Machine-learning estimates, not calculations

Formula & Functional & Remark & Work of separation [J/m^2] \\
\hline
tetragonal Sn (101)/cubic MgAu (100) interface & ML-r2SCAN+rVV10 & - & 1.58 \\
Fm-3m Ni(110) on Fd-3m ZnGa2O4(110) & ML-r2SCAN+rVV10 & this method failed a lab check: work of separation & 1.82 \\
Cmcm TaB(111) on Imm2 Cu2GeTe3(010) & ML-r2SCAN+rVV10 & - & 1.9 \\
C-terminated Ti$_{3}$AlC (111) with a Rh (001) overlayer & ML-r2SCAN+rVV10 & this method has passed no lab check, and failed one on pairs that react & 5.68 \\